Output of a DFT surrogate for known or invented materials (not calculations).

Crystal & Symmetry & Method & Spin-splitting parameter α of the conduction band [eV Å] \\
\hline
ordered Cs$_{1.5}$K$_{1.5}$GdAs$_{2}$Se$_{6}$ & C2/m & ML-r²SCAN + SOC & 0.000 \\
Al2Zn2AgSb3O10 & P1 & ML-r²SCAN + SOC & 0.117 \\
La$_{2}$Ag$_{2}$O$_{2}$TeSe & P2/c & ML-r²SCAN + SOC & 0.000 \\
Ba(PF$_{6}$)F & P-1 & ML-r²SCAN + SOC & 0.000 \\